Estimates from a network trained on simulations for known or invented materials (not calculations)

Compound, Symmetry, Method, Zero-point vibrational energy [meV atom⁻¹]
Tl2MnO3, #12, ML-r²SCAN+U, 45.4